formula, symmetry, method, total (electronic + ionic) dielectric constant
Dy3Y5O12, "P1, triclinic", ML-r²SCAN and HSE06, 12.6
AgPdF4, "C2/m, monoclinic", ML-r²SCAN and HSE06, 6.8
InScO3, "R3c, rhombohedral", ML-r²SCAN+U and HSE06, 14.7
Si5H6SmCl4N, Cc, ML-r²SCAN and r²SCAN+rVV10, 5.75
Ba4Te3O, "Cmmm, orthorhombic", ML-r²SCAN and r²SCAN+rVV10, 15.4
HoSbTe3, "R-3m, rhombohedral", ML-r²SCAN and r²SCAN+rVV10, 39.3
Y4NbAs3F32, "P-31m, trigonal", ML-r2SCAN meta-GGA, 5.61
Mg6CuNi7Hg18O32, "C2, monoclinic", ML-r²SCAN and PBEsol+U, 11.6
NaH2AsO4, Pna21, ML-r2SCAN meta-GGA, 5.39
K2TeS4, P21/c, ML-r²SCANh, 8.3
KV5S8, "Cm, monoclinic", ML-r²SCAN and HSE06, 16.2
Ho2MgTiO6, "P21/c, monoclinic", ML-r²SCANh, 22.9
PbGe4O10, Cm, ML-r²SCAN+rVV10 and HSE06, 13.3
La2NiGeO6, R-3, ML-HSE06 hybrid DFT, 24.0
CuZnPdF6, C2/c, ML-r²SCAN+U and HSE06, 6.17
C15H12AuNO2, "P-1, triclinic", ML-r2SCAN meta-GGA, 4.12
Sm2Be(SO4)2(TeO3)2, "P-1, triclinic", ML-r²SCAN and HSE06, 8.9
GaAl2Sb3, "Cc, monoclinic", ML-r²SCAN and r²SCAN+rVV10, 12.6
Ba3Bi2SeO9, "P-3c1, trigonal", ML-r2SCAN meta-GGA, 42.0
LiBa2F5, "Cmcm, orthorhombic", ML-r2SCAN meta-GGA, 9.8
Na3NpPaNiRhO10, "P42nm, tetragonal", ML-PBEsol+U, 20.6
Sr2ScTaO6, Fm-3m, ML-r²SCANh, 46.0
Rb4MgF6, R-3c, ML-r²SCAN and r²SCAN+rVV10, 6.01
Mg2Tl2CrAgF12, "Ima2, orthorhombic", ML-r²SCAN+U and HSE06, 10.7
CoSb2F12, P-1, ML-r²SCAN+rVV10 and HSE06, 4.55
Dy(OH)2Br, "P21/m, monoclinic", ML-r²SCAN and r²SCAN+rVV10, 9.4
Ba6RaSrO8, P1, ML-r2SCAN meta-GGA, 44.2
FrPrF4, "Pnma, orthorhombic", ML-r²SCAN+U and HSE06, 9.1
SrSbAsO6, "P21/m, monoclinic", ML-r2SCAN meta-GGA, 9.6
Li6Be3Ge3P8, "I-42d, tetragonal", ML-r²SCANh, 12.8
TaCO3, "R-3m, rhombohedral", ML-r²SCAN and r²SCAN+rVV10, 13.7
Ca2CdUSe6, P21/c, ML-r2SCAN meta-GGA, 20.9